Machine-learning estimates, not calculations

At the estimated hybrid DFT (HSE06) level, K on Ga's site next to Y on Zn's site in InGaZnO4 (P2/m) (an ordered alloy) (remark: shallow levels aren't counted) shows a transition level above valence band (+1/0) of 0.89 eV.
According to ML-predicted hybrid DFT (HSE06), a pair made of a Be-on-Al substitution and a Ge-on-Al substitution in corundum (Al₂O₃) (remark: shallow levels aren't counted) has a transition level above valence band (+2/+1) of 0.46 eV.